Estimated by a model fitted to DFT

Formula, Symmetry, System, Functional, Remark, Result
zinc-blende GaSb, -, Cl on Sb's site next to Sc on Ga's site, surrogate HSE06, shallow levels aren't counted, energy of the +2/+1 transition above the valence band top 0.31 eV
β-Ga2O3, -, Ba on the Ga site next to a Fe atom at an interstitial site, ML-HSE06, shallow levels aren't counted, thermodynamic charge transition level (+2/+1) from the valence band 0.57 eV
zinc-blende GaP, F-43m, one S atom in place of a host P atom and one Zr atom in place of a host Ga atom on neighbouring sites, ML-estimated HSE06, shallow levels aren't counted, ε(+1/0) − E_V 1.57 eV
monoclinic ZrO2, -, 1NN complex of In at a site normally held by Zr with Ga substituting for Zr, ML-estimated HSE06, shallow levels aren't counted, energy of the 0/-2 transition above the valence band top 1.38 eV